Task: estimate the ML-DFT (r2SCAN) result for Li2CePuS4 (space group #2).
Answer: me* 11.8 m₀